Machine-learning estimates, not calculations

1. o-HfO2 in Pca2_1, sodium–potassium complex (Na_i–K_i): ML-estimated HSE06 (remark: shallow levels aren't counted) (0/-2) level's depth below the conduction band minimum 0.35 eV